Approximate values from a learned model (not calculations).

When the interface between largely disordered Zr3Ca and amorphous HfO2 is calculated with ML-DFT-r2SCAN (remark: a learned potential made the glass), the unrelaxed interfacial separation energy per unit area is 3.90 J m-2.
When crystalline Sc3Hf on amorphous HfO2 is calculated with ML-DFT-r2SCAN (remark: a learned potential made the glass), the unrelaxed interfacial separation energy per unit area is 4.42 J m-2.
We ran ML-DFT-r2SCAN on Zr3Pt on amorphous Al2O3 (remark: a learned potential made the glass) and found that its unrelaxed interfacial separation energy per unit area is 3.37 J m-2.
When the interface between crystalline AgW and amorphous Al2O3, with 2 O/nm² at the interface is calculated with ML-DFT-r2SCAN (remark: a learned potential made the glass), the unrelaxed interfacial separation energy per unit area is 1.86 J m-2.
When the interface between largely disordered LuW and amorphous HfO2, with 7 O/nm² at the interface is calculated with ML-DFT-r2SCAN (remark: a learned potential made the glass), the unrelaxed interfacial separation energy per unit area is 3.95 J m-2.
We ran ML-DFT-r2SCAN on the interface between crystalline Ti3MoC4 and amorphous Al2O3, with 2 O/nm² at the interface (remark: a learned potential made the glass) and found that its unrelaxed interfacial separation energy per unit area is 2.50 J m-2.
When the interface between AlBa and amorphous ZrO2, with 4.5 O/nm² at the interface is calculated with ML-DFT-r2SCAN (remark: a learned potential made the glass), the unrelaxed interfacial separation energy per unit area is 2.75 J m-2.
When the interface between Ru3Ta and amorphous HfSiO4 is calculated with ML-DFT-r2SCAN (remark: a learned potential made the glass), the unrelaxed interfacial separation energy per unit area is 1.39 J m-2.
We ran ML-DFT-r2SCAN on the interface between GaMg and amorphous Al2O3 (remark: a learned potential made the glass) and found that its unrelaxed interfacial separation energy per unit area is 1.56 J m-2.
When the interface between Cr3Rh and amorphous HfO2 is calculated with ML-DFT-r2SCAN (remark: a learned potential made the glass), the unrelaxed interfacial separation energy per unit area is 2.76 J m-2.
When the interface between HfCd and amorphous ZrO2 is calculated with ML-DFT-r2SCAN (remark: a learned potential made the glass), the unrelaxed interfacial separation energy per unit area is 2.24 J m-2.
When the interface between CdMo and amorphous SiO2 is calculated with ML-DFT-r2SCAN (remark: a learned potential made the glass), the unrelaxed interfacial separation energy per unit area is 0.22 J m-2.
We ran ML-DFT-r2SCAN on the interface between Mn3Al and amorphous SiO2 (remark: a learned potential made the glass) and found that its unrelaxed interfacial separation energy per unit area is 0.84 J m-2.
When Pb3Cu on amorphous HfO2 is calculated with ML-DFT-r2SCAN (remark: a learned potential made the glass), the unrelaxed interfacial separation energy per unit area is 0.20 J m-2.
We ran ML-DFT-r2SCAN on the interface between GaPt and amorphous ZrO2 (remark: a learned potential made the glass) and found that its unrelaxed interfacial separation energy per unit area is 1.25 J m-2.
We ran ML-DFT-r2SCAN on crystalline ZnCr on amorphous ZrO2 with 7 O/nm² between them (remark: a learned potential made the glass) and found that its unrelaxed interfacial separation energy per unit area is 2.62 J m-2.